Values estimated by a neural network for real and hypothetical materials (not calculations)

compound, functional, remark, Schottky barrier to the conduction band [eV]
hexagonal Ta2AlC(0001) on top of monoclinic ZnSiO3(100), ML-r2SCAN+rVV10 with HSE06 band edges, this method failed a lab check, 0.94
Im-3m Nb(110) on Pna21 CdP2(100), ML-r2SCAN+rVV10 with HSE06 band edges, this method failed a lab check, 0.89
orthorhombic PtSi(011) on top of orthorhombic MgGeN2(010), ML-r2SCAN+rVV10 with HSE06 band edges, this method failed a lab check, 1.71
orthorhombic CuTe(001) on top of trigonal AgScSe2(10-12), ML-r2SCAN+rVV10 with HSE06 band edges, this method failed a lab check, 0.99
hexagonal CuS(0001) on top of cubic BaZrO3(100), ML-r2SCAN+rVV10 with HSE06 band edges, this method failed a lab check, 1.65
tetragonal CuAu(101) on top of tetragonal CaGeN2(001), ML-r2SCAN+rVV10 with HSE06 band edges, this method failed a lab check, 2.68
monoclinic TaTe2(20-1) on top of SiO2(101) [I-42d], ML-r2SCAN+rVV10 with HSE06 band edges, this method failed a lab check, 2.88
orthorhombic Nb3B4(001) on top of tetragonal HfO2(100), ML-r2SCAN+rVV10 with HSE06 band edges, this method failed a lab check, 1.97
"cubic Pt(100) on top of orthorhombic YScO3(001), lattice match 4", ML-r2SCAN+rVV10 with HSE06 band edges, this method failed a lab check, 3.81
"cubic CoSi2(111) on top of cubic BAs(111)A, lattice match 3", ML-r2SCAN+rVV10 with HSE06 band edges, this method failed a lab check, 1.26
"cubic Pd3Sn(110) on top of cubic BaS(100), lattice match 2", ML-r2SCAN+rVV10 with HSE06 band edges, this method failed a lab check, 0.98
"hexagonal Ti5Si3(10-10) on top of orthorhombic LaBO3(100), lattice match 4", ML-r2SCAN+rVV10 with HSE06 band edges, this method failed a lab check, 1.76